Estimated by a model fitted to DFT

When copper gallium sulfide (110) covered by RbTmO2 (10-14) is calculated with surrogate r2SCAN+rVV10, the work of separation is 0.76 J/m².
When Y2BiO2 (101) covered by ditantalum boride (101) is calculated with surrogate r2SCAN+rVV10, the work of separation is 2.24 J/m².
When iron (110)/yttrium orthovanadate (110) is calculated with surrogate r2SCAN+rVV10 (remark: this method failed a lab check: a work of adhesion's change between two substrates), the work of separation is 1.47 J/m².
When tin dioxide (110) covered by platinum dioxide (010) is calculated with surrogate r2SCAN+rVV10, the work of separation is 2 J/m².
When beryllium sulfide (110) covered by orthorhombic strontium zirconate (001) is calculated with surrogate r2SCAN+rVV10, the work of separation is 1.78 J/m².
When P63/mmc ZrNi3(0001) on Pn-3m Cu2O(111) is calculated with surrogate r2SCAN+rVV10 (remark: this method failed a lab check: work of separation), the work of separation is 2.67 J/m².
We ran surrogate r2SCAN+rVV10 on silver aluminum telluride (110) covered by tellurium trioxide (11-20) and found that its work of separation is 2.37 J/m².
We ran surrogate r2SCAN+rVV10 on Fm-3m KH(100) on Pbca PdSe2(001) and found that its work of separation is 0.45 J/m².